ML-r²SCAN+rVV10 gives Ba4Fe6O12(TeO4) [I-43m, No. 217] a ρ of 4.65 g/cm3.
ML-DFT-r2SCAN predicts that Zr3Zn2Al [P4/mmm, No. 123] has a minimum unscreened ħω_p over polarizations of 2.68 eV.
ML-DFT-r2SCAN gives Sc3ZrPd4 [R-3m, No. 166] an imaginary part of the dielectric function at 633 nm of 6.9.
ML-r²SCAN+U predicts that Cu2Ta4O11 [C2, No. 5] has a minimum lattice thermal conductivity κ_min of 1.13 W/mK.